Calculated results with some random noise added

{"compound": "monoclinic HfO2", "space_group": "P21/c", "system": "F on O's site next to La on Hf's site", "method": "approximate HSE06 hybrid DFT", "binding energy ((F(O)–La(Hf))^{2-} from F(O)^{-} + La(Hf)^{-}, positive if bound) [eV]": 0.59}
{"compound": "ordered Hf0.5Zr0.5O2", "space_group": "No. 7", "system": "nearest-neighbor F(O)–Vac(Zr) pair, ordered alloy", "method": "approximate HSE06 hybrid DFT", "remark": "F_O–v_Zr can rearrange into a lower defect; v_Zr can rearrange into a lower defect", "binding energy ((F(O)–Vac(Zr))^{3-} from F(O)^{+} + Vac(Zr)^{4-}, positive if bound) [eV]": 1.4}